# Machine-learning estimates for possibly hypothetical materials

| compound | symmetry | system | method | remark | result |
|---|---|---|---|---|---|
| amorphous Si23Ga16Se61 | - | - | ML-r²SCAN+rVV10 | a learned potential made the glass | formation energy -0.44 eV/atom |
| GaP/Al0.1875Ga0.8125As on GaAs(001) | - | - | ML-HSE06 + SOC | this method failed a lab check | hole barrier from the first layer into the second -0.17 eV |
| Y₂₀.₉Zr₂₀.₁O₃₄.₃N₂₄.₈ glass | - | - | ML-r2SCAN | a learned potential made the glass | static dielectric constant 23.8 |
| LiTa₃W₄ | P4/mmm | (3 1 2) surface plane | ML-r2SCAN | - | surface energy 2.89 J/m² |
| HfMg₆AgAu₉ | I4mm | - | ML-r2SCAN | - | shear modulus 32.8 GPa |
| ScIr on GaN(0001) | - | - | ML-r²SCAN with HSE06 band edges | this method failed a lab check | electron barrier 0.64 eV |
| a-SiO₂/(Ti,La)O_x/a-HfO₂ (Ti:La = 75:25 in the interlayer) | - | - | ML-r2SCAN | a learned potential made the glass; this method failed a lab check; the HfO2 is largely crystalline | threshold shift -0.219 V |
| AlVO4 | C2/m | - | ML-r2SCAN | - | hole mass 3.6 m_e |